Ba4NbO4F5 (P1) by ML-DFT (r2SCAN) -> electron effective mass m* 4.9 mₑ
LaBa2SbO6 (Pn-3, No. 201) by ML-DFT (r2SCAN) -> electron effective mass m* 0.52 mₑ
La2SeS2 (P-3m1, No. 164) by ML-r²SCAN+rVV10 -> electron effective mass m* 0.75 mₑ
SeO2F2 (P4/mmm, No. 123) by ML-r²SCAN+rVV10 -> electron effective mass m* 0.62 mₑ
ZnLi2GeSe4 (I-4, No. 82) by ML-DFT (r2SCAN) -> electron effective mass m* 0.63 mₑ
BiBaRbF6 (P3, No. 143) by ML-r²SCAN+U -> electron effective mass m* 1.99 mₑ
FeZn2MgF8 (I-4, No. 82) by ML-r²SCAN+U -> electron effective mass m* 0.50 mₑ
AlSb (F-43m) by ML-r²SCAN+rVV10 -> electron effective mass m* 0.33 mₑ
Re2Rb4O9 (P21, No. 4) by ML-DFT (r2SCAN) -> electron effective mass m* 11.0 mₑ
SnMg2S4 (Cmmm, No. 65) by ML-DFT (r2SCAN) -> electron effective mass m* 0.40 mₑ
ordered SnTe0.875S0.125 (R3m, No. 160) by ML-HSE06 with spin-orbit coupling where it matters, over all directions -> electron effective mass m* 0.202 mₑ
C14H11N2O11Dy (P-1) by ML-r²SCAN+rVV10 -> electron effective mass m* 6.5 mₑ
GaHF4 (Cc, No. 9) by ML-r²SCAN+rVV10 -> electron effective mass m* 0.56 mₑ
MnHf2Lu2CaSe9 (P21/c, No. 14) by ML-DFT (r2SCAN) -> electron effective mass m* 0.93 mₑ
BaPdP2O8 (P-3, No. 147) by ML-DFT (r2SCAN) -> electron effective mass m* 11.4 mₑ
As(BrO3)2·H2O (C2/c) by ML-DFT (r2SCAN) -> electron effective mass m* 3.1 mₑ
PbSnSr2Se5 (Cmc21, No. 36) by ML-DFT (r2SCAN) -> electron effective mass m* 0.30 mₑ
C9H14O4S (P-1, No. 2) by ML-r²SCAN+rVV10 -> electron effective mass m* 5.9 mₑ
AlAgLa2S5 (Cmc21, No. 36) by ML-r²SCAN+rVV10 -> electron effective mass m* 0.96 mₑ
KCaAsO4·8H2O (I41md, No. 109) by ML-DFT (r2SCAN) -> electron effective mass m* 0.54 mₑ
ordered Cs0.4Li0.6At (C2/m, No. 12) by ML-r²SCAN+rVV10 -> electron effective mass m* 0.29 mₑ
C16H20Br4CdN6O8 (P-1, No. 2) by ML-r²SCAN+rVV10 -> electron effective mass m* 8.8 mₑ
KSeH (Cmcm, No. 63) by ML-DFT (r2SCAN) -> electron effective mass m* 0.36 mₑ
Ga2CuO4 (Pnma, No. 62) by ML-r²SCAN+U -> electron effective mass m* 7.3 mₑ
Y2MgI6 (P2/c, No. 13) by ML-r²SCAN+rVV10 -> electron effective mass m* 1.24 mₑ
FePb4P6S14 (P21/c, No. 14) by ML-DFT (r2SCAN) -> electron effective mass m* 6.1 mₑ
NaCaCuCl4 (P21) by ML-DFT (r2SCAN) -> electron effective mass m* 0.47 mₑ
CrRa2H7 (C2/c, No. 15) by ML-DFT (r2SCAN) -> electron effective mass m* 1.99 mₑ
TePo (P1) by ML-r²SCAN+rVV10 -> electron effective mass m* 0.139 mₑ
Mo2NiO6 (P42/mnm, No. 136) by ML-r²SCAN+U -> electron effective mass m* 2.75 mₑ
PbHg3CaZn4Zr3O16 (P1), carriers: electrons by ML-HSE06 with spin-orbit coupling where it matters, over all directions -> electron effective mass m* 0.41 mₑ
Ba3SeO6 (R-3, No. 148) by ML-DFT (r2SCAN) -> electron effective mass m* 0.66 mₑ